(101) Cu2MnTi surface [No. 123] by ML-r²SCAN → specific surface energy 1.9 J/m²
(110) Cs4CI3 surface [No. 65] by ML-r²SCAN+D4 → specific surface energy 0.2 J/m²
(21-1) NbVO5 surface [No. 13] by ML-r²SCAN → specific surface energy 0.5 J/m²
(112) Cu4Ag11Li surface [No. 139] by ML-r²SCAN → specific surface energy 1.1 J/m²
(111) Mn4Zn2Sb2Pt2Au surface [No. 1] by ML-r²SCAN → specific surface energy 1.0 J/m²
(101) BiSnBa4 surface [No. 141] by ML-PBEsol → specific surface energy 0.4 J/m²
La3BS6 [Cmc21], (110) surface by ML-r²SCAN → specific surface energy 0.5 J/m²
(112) WPtGa2Sr4O12 surface [No. 83] by ML-r²SCAN → specific surface energy 1.4 J/m²
(221) InY3O6 surface [No. 36] by ML-r²SCAN → specific surface energy 1.2 J/m²
(112) ScAgF4 surface [No. 82] by ML-r²SCAN → specific surface energy 0.4 J/m²
(221) Sn8Cu9Al13La2 surface [No. 127] by ML-r²SCAN → specific surface energy 0.8 J/m²
(111) CdRa2H6 surface [No. 225] by ML-r²SCAN → specific surface energy 0.3 J/m²